formula & space group & case & method & remark & result \\
\hline
Al6Ni2Ag3PdO12 & Cm & - & ML-r2SCAN & - & E_form -2.2 eV per atom \\
Ga4SiS4 & Pa-3 & - & ML-vdW-DF-cx & - & estimated energy band gap 2.1 eV \\
Ir(100) contact to HfSe2 monolayer & - & - & ML-r²SCAN+rVV10 & - & work of separation without relaxation 1.5 J/m^2 \\
TiRu & Pm-3m & Ru vacancy (Va_Ru) diffusion, path: the easiest & ML-r²SCAN on a learned potential's paths & - & barrier height for migration 3.9 eV \\
TiTa4Pd5(111) & P4/nmm & - & ML-RPBE & - & hydrogen adsorption energy calculated with the RPBE functional -0.7 eV \\
ScU3O10 & P-1 & - & ML-r²SCAN+U & - & CBM effective mass 16 mₑ \\
BiOsO4 & P-1 & Os vacancy & ML-r²SCAN with HSE06 band edges & further charges may be stable & (0/−1) charge transition level above the VBM 0.5 eV \\
BaPt(MnO3)2 & R-3 & evaluated at temperature T = 300 K & ML-r2SCAN & - & κ_lat without phonon-isotope scattering 7 W/(m·K) \\
MnCrCuSiS4 & P63/m & - & ML-DD-RSH-CAM with spin-orbit coupling & - & estimated energy band gap 2.2 eV \\
Ta2Al2In2Sn2O15 & P63mc & Sn self-interstitial (Sn_i) & ML-HSE06 & further charges may be stable & (0/−1) charge transition level above the VBM 4.0 eV \\
SeO2 & C2 & (100) surface, from the bulk band edges & ML-r2SCAN & - & ionisation energy 7.6 eV \\
ScAuIn3 & I4mm & - & ML-r2SCAN & - & Drude plasma frequency 3.8 eV \\